These calculated values have been blurred a little, so none is exact

ZB indium monophosphide, C–Se defect pair (C_P–Se_P); approximate HSE06; binding energy (positive if they attract) (C_P(-1) + Se_P(+1) → C_P–Se_P(0)): -0.27 eV
wurtzite GaN (P63mc), C on N's site next to interstitial F; approximate HSE06 (remark: C_N–F_i can rearrange into a lower defect; F_i can rearrange into a lower defect); binding energy (positive if they attract) (C_N(0) + F_i(0) → C_N–F_i(0)): 2.45 eV
α-quartz silicon(IV) oxide (P3_221), Sn–Cu defect pair (Sn_Si–Cu_i); approximate HSE06; binding energy (positive if they attract) (Sn_Si(0) + Cu_i(+1) → Sn_Si–Cu_i(+1)): 0.06 eV
diamond cubic elemental silicon, Au–Cr defect pair (Au_Si–Cr_i); approximate HSE06; binding energy (positive if they attract) (Au_Si(-1) + Cr_i(+1) → Au_Si–Cr_i(0)): 1.53 eV
hafnium zirconate (HfZrO4) (Pc), N–N defect pair (N_O–N_O), an ordered alloy; approximate HSE06; binding energy (positive if they attract) (N_O(+1) + N_O(+1) → N_O–N_O(+2)): 2.86 eV
bixbyite diindium trioxide, C–C defect pair (C_O–C_O); approximate HSE06 (remark: C_O–C_O(+8) is lower with its parts further apart; C_O–C_O(+8) may not be converged; C_O(+6) may not be converged; a level of C_O–C_O may be missing); binding energy (positive if they attract) (Fermi level at the host's own trapped hole's level): -9.18 eV
hexagonal lanthanum sesquioxide (P-3m1), Ge–Si defect pair (Ge_La–Si_La); approximate HSE06; binding energy (positive if they attract) (between neutral defects): 2.59 eV
4H-carborundum, Ge–F defect pair (Ge_Si–F_i); approximate HSE06; binding energy (positive if they attract) (Fermi level at the conduction band's bottom): 0.03 eV